Rough figures, taken from calculations and perturbed at random.

Turning to a lithium substitutional on gallium adjacent to a phosphorus substitutional on nitrogen in hexagonal gallium nitride (remark: Li_Ga–P_N can rearrange into a lower defect), the approximate DFT-HSE06 association energy (positive if bound) for neutral defects amounts to about 1.45 eV.
Note on a (20-21) grain boundary in Ru with O in hole 1 and O in hole 2: grain boundary segregation energy per defect with approximate r2SCAN (VASP, on a learned potential's structure, coarse mesh) is about -1.39 eV.
The value we adopt for the approximate r2SCAN+rVV10 with HSE06 band edges conduction band offset ΔE_c (positive if lower in the substrate) of trigonal Mg3Sb2(0001) on an orthorhombic GeSe(100) substrate is -0.5 eV.
Approximate HSE06 (Ansatz, on a learned potential's structure, coarse mesh) | a (11-24) grain boundary in Ru with interstitial C at site 2 | grain boundary segregation energy per defect | about -1.45 eV
Method: approximate PBE0; property: association energy (positive if bound) for Mg_Al^1- + V_Al^1- → (Mg_Al-V_Al)^2-; structure: Mg on Al's site next to a vacancy of Al in θ-Al2O3 (C2/m) (remark: Mg_Al–v_Al can rearrange into a lower defect); value: -0.28 eV.
We report the approximate HSE06 + spin-orbit coupling conduction band offset ΔE_c (positive if lower in the first layer) for the GaAsP (43.75% P)/AlGaAs (93.75% Al) interface grown on Al0.6875Ga0.3125As(001) as -0.08 eV.
If you need the work of separation per unit area for orthorhombic Nb2B3(010) on a cubic Cu2O(111) substrate (remark: this method failed a lab check: work of separation), approximate r2SCAN+rVV10 gives 3.30 J/m2.
The work of separation per unit area that approximate r2SCAN+rVV10 assigns to rhombohedral Pd20Te7(11-20) on a tetragonal BaSe3(100) substrate (remark: this method failed a lab check: work of separation) is 1.5 J/m2.
Note that the approximate DFT-r2SCAN segregation energy E_seg from the AlAs interior for In substituting for Al or Ga at the AlAs/GaAs(001) interface (areal density 1.56 × 10¹⁴ cm⁻²) is -0.1 eV.
Based on approximate DFT-r2SCAN, the relative energy of the most stable configuration found at 4.8 Å separation (q = 0, closest pair set to zero) for a nitrogen substitutional on oxygen adjacent to a zirconium substitutional on scandium in bixbyite scandium oxide is estimated at about 0.26 eV.
The approximate r2SCAN+rVV10 number for the work of separation per unit area of hexagonal Re(0001) on an orthorhombic YScO3(110) substrate (remark: this method failed a lab check: work of separation) is about 1.36 J/m2.
When a carbon substitutional on oxygen adjacent to a niobium substitutional on hafnium in monoclinic hafnium oxide is treated with approximate PBE0, the (1-/2-) double acceptor level above the valence band is about 5.6 eV.
Approximate DFT-HSE06 puts the migration energy barrier along the [0 1 0] direction for B_i migration in hafnium silicate (HfSiO4) (I4_1/amd, zircon-type, q = -1) at about 1.18 eV.
Based on approximate DFT-HSE06, the E_mig within the (0 0 1) plane for Mo_i migration in beryllium oxide (BeO) (P6_3mc, wurtzite, q = +2, unpaired electrons: 2) is estimated at about 1.45 eV.
Result for the 2D heterostructure phosphorene/PbFI, approximate r2SCAN+rVV10 with HSE06 band edges level, conduction band offset ΔE_c (positive if lower in the bottom layer): about 0.86 eV.
